Estimates from a network trained on simulations:

At the ML-r2SCAN level, RhBi/AlGaN$_2$(0001) shows a specific interfacial energy of 1.7 J m⁻².
At the ML-r²SCAN+rVV10 level, Fm-3m Au(111) on Fm-3m Na2O(111) (remark: this method failed a lab check) shows a work of separation (WoS) of 0.6 J m⁻².
According to ML-HSE06 + spin-orbit coupling, an Al$_{0.9375}$In$_{0.0625}$As/Al$_{0.6875}$Ga$_{0.3125}$As$_{0.5625}$P$_{0.4375}$ heterostructure grown on In$_{0.375}$Al$_{0.625}$As(001) (remark: this method failed a lab check) has a band offset CBM(Al$_{0.6875}$Ga$_{0.3125}$As$_{0.5625}$P$_{0.4375}$) − CBM(In$_{0.0625}$Al$_{0.9375}$As) of -0.1 eV.
According to ML-r²SCAN, quasi-harmonic to first order, YFeCu4Pd2 (space group Cc) has a mean linear thermal expansion coefficient at 300 K from r2SCAN of 14 ×10⁻⁶ K⁻¹.
At the ML-r2SCAN level, a (001)-oriented surface of AcO(O$_2$) (space group P-4m2) shows a VBM depth below vacuum of 5.2 eV.
At the ML model of the study of adsorption in HSE06+D4 (starting from r²SCAN+rVV10's structures) level, a (01-12)-oriented surface of magnesium manganese bromide (MgMn$_3$Br$_8$) (space group R-3m) shows an adsorption energy ΔE_O calculated with HSE06+D4 of 2.1 eV.
According to ML-r2SCAN, a dilute Mn solute in Sr (space group P63/mmc) has a ΔH$_{sol}$ (elemental solute reference) of 0.9 eV.
According to ML-r²SCAN with hybrid band edges, the Zr$_{0.9}$Nb$_{0.1}$O$_{2.05}$/GaN interface (remark: a learned potential made the glass; this method failed a lab check) has an electron tunneling barrier of 1.1 eV.
At the ML-HSE06 level, Ni$_2$P$_2$O$_7$ (space group P2$_1$/c) shows an estimated electronic band gap of 5.5 eV.
According to ML-r²SCAN with HSE06 band edges, PtTe/Si(111), with segregated Ir (remark: this method failed a lab check) has a Schottky barrier to the conduction band of 0.7 eV.
At the ML-r2SCAN level, TaV2In2C2 (space group P-1) shows an estimated electronic band gap of 0.0 eV.
At the ML-r²SCAN and r²SCAN+rVV10 level, radium strontium selenide (RaSrSe$_2$) (space group P3$_2$21) shows an ε(0) of 11.
According to ML-r2SCAN, intermetallic Zr$_2$Au$_3$ (space group P4/nmm) has a plasma frequency of 3.0 eV.
At the ML-r2SCAN level, the SiO$_2$/crystalline CuIr interface (remark: a learned potential made the glass; this method failed a lab check) shows an effective work function (EWF) of 4.9 eV.
At the ML model of a learned potential level, amorphous As9Si10Sb12Te64Se5 shows a mass density ρ$_m$ of 5.3 g/cc.
At the ML-r²SCAN+rVV10 level, a face-centered cubic Ag(111)/tetragonal MgF$_2$(101) junction (remark: this method failed a lab check) shows a work of separation (WoS) of 0.5 J m⁻².